Machine-learning estimates, not calculations

the YbSi₂(11-20)/RuAl₂(001) interface was studied in surrogate r2SCAN+rVV10 (remark: this method failed a lab check: work of separation), where its work of separation per unit area equals 2.4 J/m^2. I4/mcm Mo2B(001) on I4mm BaSrTi2O6(110) [perovskite (100)] was studied in surrogate r2SCAN+rVV10 (remark: this method failed a lab check: work of separation), where its work of separation per unit area equals 3.4 J/m^2. Within surrogate r2SCAN+rVV10, the NbSe₂(0001)/Li(110) interface is found to have a work of separation per unit area of 2.2 J/m^2. Pm-3m TmIn3(110) on Pm-3m ScPt3(110) was studied in surrogate r2SCAN+rVV10, where its work of separation per unit area equals 3.7 J/m^2. Ce(111) on top of B-terminated aluminium diboride-structured AlB₂(0001) was studied in surrogate r2SCAN+rVV10 (remark: this method has passed no lab check, and failed one on pairs that react), where its interface separation energy equals 4 J/m^2. Within surrogate r2SCAN+rVV10, P-6m2 MoC(11-20) on I4/mmm Ba2ZnN2(001) (remark: this method failed a lab check: work of separation) is found to have a work of separation per unit area of 1.8 J/m^2. Pmmn Cu3Sn(001) on Fd-3m LaPt2(100) was studied in surrogate r2SCAN+rVV10, where its work of separation per unit area equals 2.5 J/m^2. the SrTiN₂(001)/AgAuF₄(100) interface was studied in surrogate r2SCAN+rVV10, where its work of separation per unit area equals 1.6 J/m^2. the ZrH₂(112)/Au(110) interface was studied in surrogate r2SCAN+rVV10, where its work of separation per unit area equals 2.6 J/m^2. the HoTe(100)/CoPt(001) interface was studied in surrogate r2SCAN+rVV10, where its work of separation per unit area equals 2.8 J/m^2. Within surrogate r2SCAN+rVV10, Pnma PtGe(101) on Im-3m Na(110) is found to have a work of separation per unit area of 1.6 J/m^2. Within surrogate r2SCAN+rVV10, the Pb(110)/tetragonal ZrO₂(001) interface (remark: this method failed a lab check: work of separation) is found to have a work of separation per unit area of 0.5 J/m^2. Within surrogate r2SCAN+rVV10, the ScSi(010)/Mo₂C(101) interface is found to have a work of separation per unit area of 3.7 J/m^2. Within surrogate r2SCAN+rVV10, the Nb₅Si₃(110)/Rb₂Se(110) interface (remark: this method failed a lab check: work of separation) is found to have a work of separation per unit area of 1 J/m^2. Within surrogate r2SCAN+rVV10, the Sr₂NBr(10-14)/RbN₃(112) interface is found to have a work of separation per unit area of 0.5 J/m^2. the CuSbS₂(001)/AgCu₂PS₄(010) interface was studied in surrogate r2SCAN+rVV10, where its work of separation per unit area equals 0.7 J/m^2.